ML estimates for real and hypothetical materials (not simulated directly)

Crystal, Theory, Remark, Material density [g/cm³]
amorphous Si32Ge6S57Se5, ML-r2SCAN+rVV10, a learned potential made the glass, 2.2